Machine-learning estimates, not calculations

ZrO2, diffusing Zn interstitials in charge state +2, monoclinic / ML-r2SCAN / migration barrier 2.16 eV
C [Fd-3m], Sn_C substitutional defect as a nearest neighbour of the Cu_i defect / surrogate HSE06 / binding energy (positive if they attract) (between neutral defects) 0.05 eV
β-Si3N4 [P63/m], Mn on Si's site next to Se on N's site / ML-predicted HSE06 (remark: shallow levels aren't counted) / +1/0 level, VBM-referenced 1.3 eV
4H-SiC, I_Si substitutional defect and Al at a site normally held by Si on neighbouring sites / ML-HSE06 (remark: shallow levels aren't counted) / ε(+2/+1) above the valence band maximum 1.47 eV
fluorite CaF2, single Mn interstitial directly beside Al substituting for Ca / surrogate HSE06 (remark: shallow levels aren't counted) / +4/+3 thermodynamic level below the CBM 7.08 eV
wurtzite ZnO, complex of Ga in place of one Zn atom and an O atom occupying a Zn site / surrogate HSE06 (remark: shallow levels aren't counted) / energy of the +1/0 transition above the valence band top 1.75 eV
bixbyite In2O3, interstitial N atom [-1] / ML-estimated HSE06 / diffusion barrier 1.93 eV
rutile TiO2, +3 state of Mo_int / ML-estimated r2SCAN / migration enthalpy 1.72 eV
bixbyite Y2O3, Ta_Y-Zr_Y pair / ML-predicted HSE06 / binding energy of the 0 complex 0.37 eV
GaN [P63mc], +1 state of the As interstitial, wurtzite / estimated HSE06 / rate-limiting migration barrier 1.27 eV
Ge [Fd-3m], H hopping via vacancies, diamond-cubic, on Ge's site, paired with a vacancy of Ge, charge -1 / surrogate r2SCAN / migration enthalpy 1.28 eV
wurtzite BeO, N atom occupying an O site next to an O atom at an interstitial site / surrogate HSE06 (remark: shallow levels aren't counted) / transition level above valence band (-1/-3) 6.34 eV
alpha-quartz SiO2 [P3221], Be occupying one Si site with N substituting for O as its nearest neighbour / ML-predicted HSE06 / E_B (neutral) 2.83 eV
monoclinic HfO2, Ca-on-Hf substitution next to substitutional Cd on the Hf site / ML-HSE06 (remark: shallow levels aren't counted) / thermodynamic charge transition level (-2/-4) from the valence band 2.06 eV
Al2O3, Co_i in the 0 charge state, corundum / ML-predicted r2SCAN / migration barrier 1.77 eV
zinc-blende ZnS, 1NN complex of the W-on-Zn substitution with substitutional I on the S site / estimated HSE06 / charge-neutral pair binding energy 1.39 eV
α-quartz GeO2 [P3121], Ge monovacancy and a single Sr atom replacing Ge side by side / surrogate HSE06 / pair binding energy (Sr_Ge(-1) + v_Ge(0) → Sr_Ge–v_Ge(-1)) 3.28 eV
bulk 2H-MoS2, Mg-on-Mo substitution adjacent to F occupying one S site / ML-predicted HSE06 (remark: shallow levels aren't counted) / E(-1/-2) − E_VBM 0.79 eV
BAs [F-43m], Ge migration by the interstitial mechanism, zinc-blende, charge 0 / estimated r2SCAN / energy barrier for diffusion (excluding formation) 1.28 eV
sinoite (Si2N2O), complex of Sn on the Si site and a H interstitial / surrogate HSE06 / binding energy of the +1 complex 0.33 eV
zinc-blende GaP, N on the P sublattice in the first coordination shell of the Na_Ga substitutional defect / estimated HSE06 (remark: shallow levels aren't counted) / thermodynamic charge transition level (-1/-2) from the valence band 0.59 eV
ceria (CeO2), O substituting for Ce immediately neighbouring one F atom in an interstitial position / estimated HSE06 / charge-neutral pair binding energy 1.51 eV
zinc-blende SiGe [F-43m], interstitial N next to substitutional B on the Si site, an ordered alloy / estimated HSE06 / binding energy for B_Si(-1) + N_i(0) → B_Si–N_i(-1) 0.44 eV
InGaZnO4 [P2/m], nearest-neighbor pair of Y replacing an In atom and a Ti_Ga substitution, an ordered alloy / ML-HSE06 / neutral complex dissociation energy 0.1 eV
zinc-blende ZnSe, +1 state of the interstitial Ga atom / ML-HSE06 / migration barrier 0.97 eV
silicon, complex of a Cl_i interstitial and a lithium interstitial / ML-estimated HSE06 / binding energy for all-neutral constituents 0.68 eV
Sc2O3 [Ia-3], Fe on Sc moving with a neighbouring V_Sc [-3], bixbyite / ML-estimated HSE06 / migration barrier 2.28 eV
HfZrO4 [Pc], B at a site normally held by Hf paired with the P_Zr substitutional defect at nearest-neighbour distance, an ordered alloy / ML-estimated HSE06 / defect-pair binding energy for B_Hf(-2) + P_Zr(-3) → B_Hf–P_Zr(-5) 0.14 eV
BN [P63/mmc], interstitially diffusing Nb in the +1 charge state, hexagonal / estimated r2SCAN / migration barrier 0.35 eV
zinc-blende CdTe [F-43m], complex of germanium replacing a cadmium atom and an I_Te substitution / ML-HSE06 (remark: shallow levels aren't counted) / position of the +3/+1 level above the VBM 0.26 eV
MgO, Sb substituting Mg and migrating via a Mg vacancy in charge state -1, rock-salt / ML-predicted r2SCAN / migration energy 2.78 eV
rutile SnO2, first-neighbour pair formed by substitutional Mn on the Sn site and Sb substituting for Sn / estimated HSE06 / binding energy of the complex formed via Mn_Sn(+2) + Sb_Sn(+1) → Mn_Sn–Sb_Sn(+3) -0.62 eV